These calculated values have been blurred a little, so none is exact.

The approximate HSE06 result for the segregation energy from bulk Si of a substitutional Zn impurity (Ge or Si site) at the Si₀.₅Ge₀.₅-on-Si(111) interface (1.95×10¹⁴ atoms/cm²) (remark: the alloy is an ordered stand-in) is -0.54 eV.
Density functional theory with approximate HSE06 puts the Ec − ε(3-/1-) for In on Sn's site next to a vacancy of Sn in alpha-SnO (P4/nmm) at 0.08 eV.
The approximate PBE0 value of the ε(2-/0) − Ev for a complex of the oxygen self-interstitial and gallium on the indium site in bixbyite In₂O₃ (Ia3̄, no. 206) (remark: Ga_In–O_i(-2) is lower with its parts further apart; at or just beyond a band edge in HSE06) is 3.0 eV.
Approximate PBE0 puts the ε(1+/2+) − Ev for a complex of hydrogen in an interstitial position and silicon on the hafnium site in hafnon (HfO₄Si) at 1.08 eV.
The short answer is that the approximate HSE06 segregation energy E_seg from the Si₀.₂₅Ge₀.₇₅ interior for B in place of Ge or Si at the interface of Ge on Si0.25Ge0.75(001) (1.59×10¹⁴ per cm²) (remark: the alloy is an ordered stand-in) is about -0.03 eV.
As for the InP–InₓGa₁₋ₓAs (x = 0.625) heterointerface, coherently strained to (001)-oriented InP, the valence band step from In₀.₆₂₅Ga₀.₃₇₅As to InP with approximate HSE06 + spin-orbit coupling comes out at -0.73 eV.
If you need the energy of segregation from the bulk for As substituting for Si in plane 5 (site 1, 4 Si neighbors) at the a-Ti₀.₅₀Si₀.₅₀/Si interface, wide sample 1, approximate r2SCAN (VASP, relaxed) gives about -0.53 eV.
In the case of a PtS₂/PtSeTe heterobilayer (remark: this method failed a lab check: barrier for holes), the valence band step from PtS₂ to PtSeTe from approximate r2SCAN+rVV10 with HSE06 band edges is about 2.34 eV.
In approximate HSE06, the ε(3+/4+) − Ev associated with a complex of nitrogen on the oxygen site and nitrogen on the oxygen site in cubic O₃Y₂ (remark: N_O–N_O(+4) may not be converged; the host may rearrange around N_O–N_O(+4)) is 1.4 eV.
This section concerns vacancy-mediated copper diffusion on the rhodium sublattice in fcc Rh (Fm3̄m, no. 225), whose diffusion activation energy in approximate r²SCAN is 3.34 eV.
Evaluating the segregation energy E_seg from the GaAs interior for substitutional Be on the Al or Ga site at the Al₀.₅Ga₀.₅As/GaAs(001) heterointerface (1.56×10¹⁴ atoms/cm²) with approximate r²SCAN gives 0.0 eV.
The energy of segregation from the bulk that approximate HSE06 (VASP, unrelaxed) assigns to In for Si in plane 1 (site 2, with 1 Ti, 2 Ge and 2 Si as neighbours) at a contact of amorphous Ti0.33(Si,Ge)0.67 on Si0.5Ge0.5, sample 2 is -0.8 eV.
Note that the approximate HSE06 segregation energy E_seg from the GaSb interior for the InAs/GaSb(001) heterostructure with an interfacial Ga atom replaced by Al (1.33×10¹⁴ atoms/cm²) is -0.02 eV.
System: a complex of zirconium on the hafnium site and tantalum on the hafnium site in HfO₂ (Pca2₁, no. 29) (remark: some electrons of Ta_Hf–Zr_Hf(-4) may be the host's own; some electrons of Ta_Hf–Zr_Hf(-5) may be the host's own; Ta_Hf–Zr_Hf(-5) may not be converged); functional: approximate PBE0; ε(5-/4-) − Ev: about 5.9 eV.
Using approximate r²SCAN, we find that the upper-bound estimate of the three-dimensional migration energy barrier for vacancy-mediated fluorine diffusion on the oxygen sublattice in α-quartz GeO₂ (P3₁21, no. 152, charge state +3) (remark: The guest and the vacancy have formal charges of one sign, so they may repel, and be kept together only by the definition; In r2SCAN a form with the empty site further from the guest, or the host further rearranged, lies up to 0.2 eV below the lowest compact form) is about 1.97 eV.
